These calculated values have been blurred a little, so none is exact

[approximate HSE06] wurtzite zinc oxide, vacancy–Si defect pair (V_{Zn}–Si_{Zn}): binding energy (positive if they attract) (Si_Zn(+2) + v_Zn(-2) → Si_Zn–v_Zn(0)) = 2.4 eV
[approximate HSE06] alpha-quartz silica, C–As defect pair (C_{Si}–As_{Si}): binding energy (positive if they attract) (Fermi level at the valence band's top) = -0.64 eV
[approximate HSE06] monoclinic hafnium oxide, La–In defect pair (La_{Hf}–In_{Hf}) (remark: the host may rearrange around In_Hf–La_Hf(0)): binding energy (positive if they attract) (between neutral defects) = 1.35 eV